Surrogate-model predictions

Formula  Method  Remark  Work of separation [J/m²]
Cu2SnTe3(010) on top of HfS3(001)  ML-estimated r²SCAN+rVV10  this method failed a lab check: work of separation  0.23
Cu2ZnGeS4(001) on top of AlSb(110)  ML-estimated r²SCAN+rVV10  -  0.45
Pm-3m Cu3Au(100) on F-43m BN(110)  ML-estimated r²SCAN+rVV10  this method failed a lab check: work of separation  1.51
YCuS2(100) on top of cubic C(111)  ML-estimated r²SCAN+rVV10  -  1.99
PtTe(0001) on top of MnF2(100)  ML-estimated r²SCAN+rVV10  this method failed a lab check: work of separation  0.27
LuIr2(100) on top of ZrSe3(001)  ML-estimated r²SCAN+rVV10  this method failed a lab check: work of separation  1.7
I-42d CuAlS2(110) on Fd-3m Gd2Ti2O7(110)  ML-estimated r²SCAN+rVV10  -  0.88
MgSb2O6(001) on top of BaHBr(001)  ML-estimated r²SCAN+rVV10  -  0.7
TmMg(100) on top of TiC(100)  ML-estimated r²SCAN+rVV10  -  2.55
NiSi2(111) on top of ScSe(100)  ML-estimated r²SCAN+rVV10  -  1.58
FeB(001) on top of Cu3Sn(021)  ML-estimated r²SCAN+rVV10  -  2.45
ScTe(10-10) on top of MgB2(10-11)  ML-estimated r²SCAN+rVV10  -  1.02